Calculated results with some random noise added

With approximate HSE06, we obtain for the nearest-neighbour pair of a single Mg atom replacing Si and substitutional P on the C site in 4H-SiC a transition level above valence band (0/-1) of 0.93 eV.
With approximate HSE06, we obtain for S occupying one O site in the first coordination shell of a single C atom replacing O in alpha-quartz SiO2 (remark: C_O–S_O(-2) has rearranged away from the named sites) a defect-pair binding energy for C_O(-2) + S_O(0) → C_O–S_O(-2) of 1.85 eV.
Calculations on the Se_Si-O_i pair in silicon with approximate HSE06 yield an association energy for Se_Si(0) + O_i(0) → Se_Si–O_i(0) of 0.19 eV.
With approximate HSE06, we obtain for a nearest-neighbor pair of tin replacing a gallium atom and fluorine in place of one nitrogen atom in alpha-GaN a binding energy with the Fermi level at mid-gap of -0.97 eV.
With approximate HSE06, we obtain for a vacant O site next to a V_O vacancy in α-quartz GeO2 (P3121) (remark: v_O–v_O(+2) may not be converged) a +2/0 level relative to the VBM of 1.97 eV.
Calculations on a nearest-neighbor pair of a Mg_Al substitution and La replacing an Al atom in α-Al2O3 (R-3c) with approximate HSE06 (remark: the host may rearrange around La_Al–Mg_Al(+1)) yield a binding energy (positive if they attract) (La_Al(+1) + Mg_Al(0) → La_Al–Mg_Al(+1)) of 0.81 eV.
With approximate HSE06, we obtain for O on As's site next to Te on As's site in zinc-blende AlAs (F-43m) (remark: the host may rearrange around O_As–Te_As(0)) a +2/0 transition level relative to the CBM (downward) of 1.45 eV.
With approximate HSE06, we obtain for C on N's site next to P on Si's site in Si2N2O (Cmc21) a transition level above valence band (0/-2) of 5.65 eV.
With approximate HSE06, we obtain for a single Zn atom replacing Sn and substitutional N on the O site side by side in rutile SnO2 a E(0/-2) − E_VBM of 1.88 eV.
With approximate HSE06, we obtain for a single O vacancy directly beside a single Ca atom replacing Hf in monoclinic HfO2 (P21/c) (remark: the host may rearrange around Ca_Hf–v_O(+2); a lower state of Ca_Hf–v_O(+2) may be missing; the host may rearrange around Ca_Hf(0)) a binding energy of the pair in charge state +2 of 0.98 eV.
Calculations on C replacing a Ge atom paired with a V_Ge vacancy in germanium with approximate HSE06 (remark: at or just beyond a band edge in HSE06) yield a -3/-4 ionization level above the VBM of 1.17 eV.
With approximate r2SCAN, we obtain for interstitially diffusing Mo in the +4 charge state in TiO2 (I41/amd) (anatase) (remark: If the spin changes on the way, to 2 unpaired electrons, the barrier in r2SCAN could be as low as 1.45 eV; If the spin changes on the way, to 2 unpaired electrons, the barrier in HSE06 could be as low as 1.45 eV) a hopping barrier for long-range diffusion (in all three dimensions) of 1.71 eV.
With approximate HSE06, we obtain for the B_Si substitutional defect immediately neighbouring Ti occupying one Si site in β-Si3N4 (P63/m) a defect-pair binding energy for B_Si(-1) + Ti_Si(0) → B_Si–Ti_Si(-1) of 0.5 eV.
Calculations on the N_O-V_Ga complex in β-Ga2O3 (C2/m) with approximate HSE06 (remark: N_O–v_Ga(+1) can rearrange into a lower defect; N_O–v_Ga can rearrange into a lower defect) yield a ε(+3/+1) − E_V of 1.84 eV.
Calculations on a nearest-neighbor pair of Sc substituting for Ti and substitutional La on the Sr sublattice in tetragonal SrTiO3 with approximate HSE06 (remark: sensitive to the host's soft mode; the perfect host can distort, which the reference lacks) yield a Fermi-level-dependent binding energy at the host's own trapped hole's level of -0.19 eV.
Calculations on a complex of an O_C substitution and Sn at a C site in diamond with approximate HSE06 yield a transition level above valence band (0/-1) of 3.49 eV.
Calculations on substitutional As on the Ga sublattice next to Ga in place of one As atom in zinc-blende GaAs (F-43m) with approximate HSE06 yield a fixed-charge binding energy for As_Ga(+2) + Ga_As(-1) → As_Ga–Ga_As(+1) of 1.63 eV.
Calculations on a vacancy on the O sublattice next to one Ti atom in place of a host In atom in cubic In2O3 with approximate HSE06 yield a defect-pair binding energy for Ti_In(+1) + v_O(+2) → Ti_In–v_O(+3) of -0.26 eV.
Calculations on F on the O site paired with a Ga_Hf substitution in HfZrO4 (Pc) (an ordered alloy) with approximate HSE06 yield a binding energy, neutral complex from neutral partners of 4.98 eV.
Calculations on Ag migration by the interstitial mechanism in ZnSe (F-43m) (zinc-blende, charge +1) with approximate r2SCAN yield a migration barrier (in all three dimensions) of 0.78 eV.
With approximate HSE06, we obtain for a complex of a single In vacancy and a single N atom replacing O at nearest-neighbour separation in crystalline InGaZnO4, with Ga and Zn ordered in rows a +1/0 charge-state transition energy above the VBM of 2.92 eV.
With approximate HSE06, we obtain for a nearest-neighbor pair of a N_O substitution and substitutional aluminum on the silicon sublattice in hafnon, HfSiO4 (remark: the host may rearrange around Al_Si–N_O(+2)) a thermodynamic +2/-1 level above the valence band of 2.54 eV.
With approximate r2SCAN, we obtain for Si_int^+4 in Y2O3 (Ia-3) (bixbyite) a migration barrier (in all three dimensions) of 3.15 eV.
Calculations on N at a site normally held by P and the P monovacancy side by side in zinc-blende InP (F-43m) with approximate HSE06 yield a binding energy (positive if they attract) (N_P(0) + v_P(+3) → N_P–v_P(+3)) of 0.55 eV.
Calculations on the Al_Sc-V_O complex in bixbyite Sc2O3 with approximate HSE06 yield a transition level above valence band (+1/0) of 4.42 eV.
Calculations on Zn migration by the interstitial mechanism in BeO (P63mc) (wurtzite, charge +2) with approximate r2SCAN yield a migration barrier (within the (0 0 1) plane) of 0.76 eV.
Calculations on Be on the B sublattice adjacent to one N atom in place of a host B atom in bulk hexagonal BN with approximate HSE06 yield a E(0/-1) − E_VBM of 3.49 eV.
With approximate HSE06, we obtain for W on Mo's site next to a vacancy of Mo in molybdenite (MoS2) (P63/mmc) an association energy for W_Mo(0) + v_Mo(-2) → W_Mo–v_Mo(-2) of -0.09 eV.
Calculations on Na in place of one Mg atom paired with Ti substituting for Mg in rock-salt MgO with approximate HSE06 yield a ε(+1/0) − E_V of 3.13 eV.
With approximate HSE06, we obtain for the N_O-Li_i pair in wurtzite ZnO (P63mc) (remark: N_O–Li_i(+4) may not be converged; the host may rearrange around N_O(+3)) a binding energy when E_F lies at the valence band's top of -1.42 eV.
Calculations on Ge on the Zr site paired with substitutional N on the O sublattice in monoclinic ZrO2 with approximate HSE06 yield a -1/-3 thermodynamic level below the CBM of 0.98 eV.
With approximate HSE06, we obtain for Zn on Ga's site next to a vacancy of Ga in GaSb-I a -3/-4 level, VBM-referenced of 1.17 eV.